Neural-network predictions for known or invented materials

Task: estimate the ML-r2SCAN with HSE06 band edges result for a Na dopant on a Ba site (Na_Ba) in Ba₃Sc₄O₉ [R3̄m] (remark: further charges may be stable).
Answer: E(0/-) - E_VBM 0.58 eV

Q: What does ML-r2SCAN+rVV10 give for Pb2HgSe3 [Pnma]?
A: The rigidity modulus is 15.6 GPa.

Task: estimate the ML-r2SCAN with HSE06 band edges result for an Al dopant on a Ti site (Al_Ti) in Ti₃SiO₈ [I4̄2m] (remark: further charges may be stable).
Answer: E(0/-) - E_VBM 0.87 eV

Task: estimate the ML model of a dielectric-dependent hybrid with spin–orbit coupling result for SrTiO3/PbZr0.25Ge0.75O3 on NaTaO3(001) (remark: this method failed a lab check).
Answer: electron barrier from the first layer into the second layer 0.34 eV

Q: What does ML-r²SCAN give for an amorphous SiO₂/HfO₂ stack with an oxide layer whose cations are 75% tungsten and 25% magnesium (remark: a learned potential made the glass; this method failed a lab check; the HfO2 is largely crystalline)?
A: The shift in threshold voltage is -0.194 V.

Task: estimate the ML-r²SCAN result for glassy Co-B-C-Fe (23 at.% B, 13 at.% C and 7 at.% Fe, balance Co) (remark: a learned potential made the glass).
Answer: density 7.76 g/cm^3

Task: estimate the ML-r²SCAN result for tin indium tungsten zinc oxide glass (Sn₀.₄In₀.₂₃W₀.₂₁Zn₀.₁₆O₁.₉₃₅) (remark: a learned potential made the glass).
Answer: static relative permittivity 15.0

Q: What does ML-r²SCAN give for a neutral Al vacancy (V_Al) in AlHfBO₅ [P1̄] (aluminum chemical potential at its upper limit)?
A: The defect formation enthalpy ΔHf is 12.64 eV.

Q: What does ML-r²SCAN give for Ag₂FeGaTe₂O₂ [Cm] (temperature: 300)?
A: The Tr(κL)/3 of the isotopically pure material at room temperature (BTE, r2SCAN functional) is 1.08 W m-1 K-1.

Task: estimate the ML-HSE06 with spin–orbit coupling result for an Al₀.₈₁₂₅Ga₀.₁₈₇₅As₀.₉₃₇₅P₀.₀₆₂₅/AlP heterostructure on InP(001) (remark: this method failed a lab check).
Answer: electron barrier from the first layer into the second layer -0.38 eV

Task: estimate the ML-LDA result for the (010) face of RhTaO₄ [P2/c].
Answer: surface energy 1.57 J m-2

Q: What does ML-r²SCAN give for CoPt₅ [C2/m]?
A: The bare plasma frequency ωpl is 5.80 eV.